These calculated values have been blurred a little, so none is exact.

In the case of the complex formed by fluorine substituting for oxygen and silicon substituting for hafnium in ferroelectric orthorhombic HfO2 (remark: some electrons of F_O–Si_Hf(-5) may be the host's own; F_O–Si_Hf(-5) may not be converged; the host may rearrange around F_O–Si_Hf(-5)), the metastable trap level E_t − E_v (−4/−5) from approximate r²SCAN is about 5.2 eV.
The approximate r²SCAN prediction for the metastable trap level E_t − E_v (+1/0) of the complex formed by indium substituting for hafnium and sulfur substituting for oxygen in monoclinic HfO2 (P2_1/c) (remark: a level of In_Hf–S_O may be missing) is about 1.97 eV.
If you need the metastable trap level E_t − E_v (−2/−3) for the complex formed by germanium substituting for zirconium and scandium substituting for zirconium in monoclinic ZrO2, approximate HSE06 gives about 3.09 eV.
At the approximate r²SCAN level, the metastable trap level E_t − E_v (+5/+4) for N on O's site next to Zr on Ga's site in beta-Ga2O3 (C2/m) (remark: N_O–Zr_Ga(+5) may not be converged; the host may rearrange around N_O–Zr_Ga(+5)) is about -0.9 eV.
We consider the complex formed by phosphorus substituting for germanium and silicon substituting for germanium in α-quartz GeO2 (P3_121) (remark: P_Ge–Si_Ge(-1) has rearranged away from the named sites; the host may rearrange around P_Ge–Si_Ge(-1)), for which the approximate HSE06 metastable trap level E_t − E_v (0/−1) is about 5.5 eV.
Method: approximate HSE06; property: metastable trap level E_t − E_v (−3/−4); structure: the complex formed by hafnium substituting for zirconium and a zirconium vacancy in monoclinic ZrO2 (P2_1/c) (remark: Hf_Zr–v_Zr can rearrange into a lower defect); value: 1.47 eV.
The approximate r²SCAN result for the metastable trap level E_t − E_v (−1/−2) of the complex formed by a hafnium vacancy and interstitial hydrogen in ordered Hf0.5Zr0.5O2 (Pc, long-range-ordered alloy) is about 0.52 eV.
